Read every value below as a machine-learned estimate of what the stated method would give, not as a calculation or measurement. Some random noise has been added.

Within the ML-DFT (r2SCAN) approximation, the relaxed work of adhesion for the Ba(110)/Ta2C(01-11) interface after the addition of 7.9 atoms/nm² of aluminum (remark: not checked against measurements) takes the value about 1.7 J/m².
The ML-DFT (r2SCAN) prediction for the film-substrate work of separation (including relaxation, with the impurity remaining on the surface where it is more stable) of a layer of W(110) on a substrate of Hf-terminated SrHfO3(101) with 3.0 sulfur atoms per square nanometre sandwiched between them (remark: not checked against measurements) is about 0.2 J/m².
For the pair binding energy (> 0 is attractive) for neutral pair from neutral constituents of Cr on Ge's site next to N on Ge's site in diamond-cubic Ge (Fd-3m), ML-hybrid DFT (HSE06) yields 2.2 eV.
For the work of separation for a layer of Sc(0001) on a substrate of Si2N2O(110) with phosphorus at 10.9 atoms per nm² sandwiched between them (remark: this method failed its lab check), the ML-r²SCAN+rVV10 value is about 1.74 J/m².
For TiN(001) in contact with SrF2(110) across an interface containing aluminum at a dose of 6.4e14 cm^-2 (remark: this method failed a lab check: a work of adhesion's change between two substrates), the film-substrate work of separation (including relaxation, with the impurity remaining on the surface where it is more stable) at the ML-r²SCAN+rVV10 level of theory is about 0.7 J/m².
If you need the segregation energy per atom (most stable interface position minus a position inside the semiconductor) for the tin-on-Si substitution at the interface of Si(111) with an overlayer of CoSi (remark: an idealized interface), ML-DFT (r2SCAN) gives about -0.1 eV.
System: the Ag(001)/ZrN(001) interface with 5.7 carbon atoms per square nanometre (remark: not checked against measurements); functional: ML-DFT (r2SCAN); impurity-modified work of separation: about 1.24 J/m².
This section concerns a vacancy of Ge next to Bi on Ge's site in zinc-blende SiGe (F-43m, an ordered alloy), whose pairing energy for neutral pair from neutral constituents (energy released on pairing) in ML-hybrid DFT (HSE06) is about 1.7 eV.
For reference, the ML-hybrid DFT (HSE06) total binding energy (energy released on assembling the neutral cluster from isolated neutral defects) for a cluster of one C and one Al substituted next to a vacancy in diamond cubic Si (Fd-3m) is 2.1 eV.
The ML-r²SCAN+rVV10 value of the relaxed work of separation for the TiAl(101)-on-polar orthorhombic hafnia-structured ZrO2(210) interface carrying 6.0e14 chlorine atoms per square centimetre (remark: this method failed a lab check: a work of adhesion's change between two substrates) is 0.30 J/m².
With ML-hybrid DFT (HSE06), the binding energy (positive if they attract) (between neutral defects) for a nearest-neighbor Fe$_{i}$–Li$_{i}$ pair in wurtzite ZnO is about 0.4 eV.
As for the Bi(0001)/Ti-terminated TiB2(0001) interface with nitrogen at a dose of 7.9e14 cm^-2 (remark: not checked against measurements), the relaxed work of separation (impurity left on the energetically preferred surface) with ML-DFT (r2SCAN) comes out at 0.54 J/m².
Property: interface segregation energy (referenced to the dopant inside the semiconductor, negative if the best interface site attracts it); system: an interstitial zirconium atom at the junction of BeAu (relaxed from COD 1510595) and Si(001) (remark: an idealized interface); ML-DFT (r2SCAN) value: -2.3 eV.
ML-DFT (r2SCAN) predicts the work of separation (relaxed, with the impurity staying on whichever surface gives the lower energy) for a film of Tl(0001) on LiTaO3(10-10) with fluorine at 12.1 atoms per nm² at the interface (remark: not checked against measurements) to be about 0.5 J/m².
According to ML-DFT (r2SCAN), the interface segregation energy for the Sc_i defect at the interface of Si(110) with an overlayer of Rh2Si (remark: an idealized interface) equals about -3.69 eV.
For an interface holding 1.0e15 magnesium atoms per square centimetre between W(110) and S-terminated Ti2SC(0001) (remark: not checked against measurements), the relaxed interfacial work of separation expected from ML-DFT (r2SCAN) is 2.2 J/m².
Here the pair binding energy (energy cost of separating the pair) for neutral defects for Bi at the P position adjacent to Se at the P position in zinc-blende InP is given by ML-hybrid DFT (HSE06) as 0.41 eV.
The entry for vanadium on Ge's site next to interstitial Pd in zinc-blende SiGe (F-43m, an ordered alloy) records the ML-hybrid DFT (HSE06) binding energy (positive if they attract) (between neutral defects) as about 0.88 eV.
